1. intermetallic Sr<sub>5</sub>Cu<sub>2</sub> in C2/c, monoclinic: ML-r2SCAN meta-GGA Debye temperature 152 K
2. potassium rubidium yttrium fluoride K<sub>2</sub>RbYF<sub>6</sub> in P-3, trigonal: ML-r2SCAN meta-GGA estimated band gap with spin-orbit coupling 7.10 eV
3. actinium gadolinium oxide AcGd<sub>3</sub>O<sub>6</sub> in Ia-3, cubic, at 300 K: ML-r2SCAN meta-GGA frequency below which heat is carried (50%) 41.7 cm-1
4. intermetallic SrCu<sub>4</sub>Ag in F-43m, cubic: ML-r2SCAN meta-GGA daylight through a 10 nm film 32.7 %
5. Ca<sub>3</sub>Si<sub>2</sub>Sb<sub>4</sub> in Pnnm, orthorhombic: ML-r2SCAN meta-GGA hydrostatic bulk modulus 38 GPa
6. cesium scandium oxide Cs<sub>3</sub>ScO<sub>3</sub> in P2<sub>1</sub>/c, monoclinic: ML-r2SCAN+rVV10 elastic constant (C44) 11.0 GPa
7. Fe(SeO3)Cl in Pnma: ML-r2SCAN meta-GGA electron density of states mass 17.1 m_e
8. Sr(001)/Zr-terminated CaZrO<sub>3</sub>(010) (orthorhombic perovskite type) interface: ML-r2SCAN+rVV10 (remark: this method failed a lab check) contact angle 0 degrees
9. ScW<sub>2</sub>O<sub>4</sub>Te in P4/mmm, tetragonal: ML-r2SCAN meta-GGA elastic constant (C66) 95.3 GPa
10. sodium platinum germanide NaPt<sub>2</sub>Ge<sub>2</sub> in I4/mmm, tetragonal: ML-r2SCAN meta-GGA elastic constant (C44) 19.5 GPa
11. intermetallic Hf<sub>2</sub>Sc<sub>9</sub>TaNb<sub>36</sub> in P3m1, trigonal: ML-r2SCAN meta-GGA longitudinal sound speed 4.86 km/s
12. intermetallic YAgIn<sub>2</sub> in I4/mmm, tetragonal: ML-r2SCAN meta-GGA highest plasma frequency 4.93 eV